Neural-network predictions for real and hypothetical materials.

1. CuY5S8(121) (space group No. 5): ML-r2SCAN+rVV10 surface energy γ 0.77 J/m2
2. Sc5Zr2Ta3Mn10 (space group I4/mmm), (107) surface: ML-r2SCAN meta-GGA surface energy γ 1.70 J/m2
3. Ba3LaH8(210) (space group No. 221): ML-r2SCAN meta-GGA surface energy γ 0.51 J/m2
4. Zr16Sc8Re21W3(001) (space group No. 139): ML-r2SCAN meta-GGA surface energy γ 1.65 J/m2
5. Ca4In2Ge3Te8 (space group I-43d), (110) surface: ML-r2SCAN+rVV10 surface energy γ 0.44 J/m2
6. CsThPa2O3N3(40-1) (space group No. 12): ML-r2SCAN+rVV10 surface energy γ 0.88 J/m2
7. Ba2IrPt3Sn4(113) (space group No. 115): ML-r2SCAN meta-GGA surface energy γ 0.85 J/m2
8. YFe5As(001) (space group No. 129): ML-r2SCAN meta-GGA surface energy γ 1.06 J/m2